Estimated by a model fitted to DFT

Calculations on Pm-3m Ba3SnO(111) on Fm-3m CaF2(111) with ML-estimated r²SCAN+rVV10 (remark: this method failed a lab check: work of separation) yield a work per unit area to separate the interface into two free surfaces of 0.72 J/m^2. With ML-estimated r²SCAN+rVV10, we obtain for Nb2GaC(0001) on top of Y5Si3(0001) a work per unit area to separate the interface into two free surfaces of 3.42 J/m^2. With ML-estimated r²SCAN+rVV10, we obtain for Zn(0001) on Ti5Si3(10−10) (remark: this method has passed no lab check, and failed one on pairs that react) a reversible work per unit area to separate the interface into two free surfaces of 2.13 J/m^2. With ML-estimated r²SCAN+rVV10, we obtain for Al3Sc(111) on K-ended KMgF3(001) (cubic perovskite structure) (remark: this method failed a lab check: a work of adhesion's change between two substrates) a reversible work per unit area to separate the interface into two free surfaces of 0.32 J/m^2. Calculations on PtCoO2(0001) on top of Ni3S2(10-11) with ML-estimated r²SCAN+rVV10 yield a work per unit area to separate the interface into two free surfaces of 3.69 J/m^2. With ML-estimated r²SCAN+rVV10, we obtain for V8N(100) on top of NiB(010) a work per unit area to separate the interface into two free surfaces of 5.23 J/m^2. With ML-estimated r²SCAN+rVV10, we obtain for Ba2Bi2O5(100) on top of BaTiF6(11-20) a work per unit area to separate the interface into two free surfaces of 0.29 J/m^2. Calculations on F-43m NiMnSb(111) on Fm-3m Al(100) with ML-estimated r²SCAN+rVV10 yield a work per unit area to separate the interface into two free surfaces of 2.61 J/m^2. Calculations on Pbcn AlTaO4(010) on Fm-3m PbTe(110) with ML-estimated r²SCAN+rVV10 yield a work per unit area to separate the interface into two free surfaces of 0.49 J/m^2. Calculations on P4/nmm PbClF(001) on Pm-3m BaZrO3(100) with ML-estimated r²SCAN+rVV10 yield a work per unit area to separate the interface into two free surfaces of 0.79 J/m^2. Calculations on BaS(100) on top of MgTe(10-10) with ML-estimated r²SCAN+rVV10 yield a work per unit area to separate the interface into two free surfaces of 0.56 J/m^2. Calculations on CaS(100) on top of LaSF(101) with ML-estimated r²SCAN+rVV10 yield a work per unit area to separate the interface into two free surfaces of 0.94 J/m^2. With ML-estimated r²SCAN+rVV10, we obtain for NdGa2(10-12) on top of SrAgP(10-10) (remark: this method failed a lab check: work of separation) a work per unit area to separate the interface into two free surfaces of 1.74 J/m^2. With ML-estimated r²SCAN+rVV10, we obtain for BeSiN2(010) on top of BaTe3(100) a work per unit area to separate the interface into two free surfaces of 0.48 J/m^2. Calculations on Pnma Co2Si(101) on P-6m2 WN(10-10) with ML-estimated r²SCAN+rVV10 yield a work per unit area to separate the interface into two free surfaces of 2.83 J/m^2. Calculations on Nb3Al2C(110) on top of Ta5Ge3(110) with ML-estimated r²SCAN+rVV10 yield a work per unit area to separate the interface into two free surfaces of 4.4 J/m^2. Calculations on I4/mcm Ir3Si(110) on I41/a SrMoO4(112) with ML-estimated r²SCAN+rVV10 (remark: this method failed a lab check: work of separation) yield a work per unit area to separate the interface into two free surfaces of 1.21 J/m^2. With ML-estimated r²SCAN+rVV10, we obtain for W(110) on LaGaO3(120) (remark: this method failed a lab check: a work of adhesion's change between two substrates) a reversible work per unit area to separate the interface into two free surfaces of 2.06 J/m^2. With ML-estimated r²SCAN+rVV10, we obtain for Pm-3m ScAl3(110) on P42/nmc ZrO2(100) (remark: this method failed a lab check: work of separation) a work per unit area to separate the interface into two free surfaces of 1.59 J/m^2. Calculations on B13C2(01-15) on top of VB(010) with ML-estimated r²SCAN+rVV10 yield a work per unit area to separate the interface into two free surfaces of 4.8 J/m^2. With ML-estimated r²SCAN+rVV10, we obtain for Zr3Al3C5(0001) on top of AlInAs2(112) [zincblende (110)] (remark: this method failed a lab check: work of separation) a work per unit area to separate the interface into two free surfaces of 1.7 J/m^2. Calculations on CoAl(100) on top of MgF2(110) with ML-estimated r²SCAN+rVV10 (remark: this method failed a lab check: work of separation) yield a work per unit area to separate the interface into two free surfaces of 1.09 J/m^2. With ML-estimated r²SCAN+rVV10, we obtain for Fm-3m Th(110) on R-3 ZnSnF6(11-20) (remark: this method failed a lab check: work of separation) a work per unit area to separate the interface into two free surfaces of 3.64 J/m^2. Calculations on I4/mmm HfH2(101) on P-4m2 Si3Ge(210) [diamond structure (310)] with ML-estimated r²SCAN+rVV10 (remark: this method failed a lab check: work of separation) yield a work per unit area to separate the interface into two free surfaces of 2.06 J/m^2.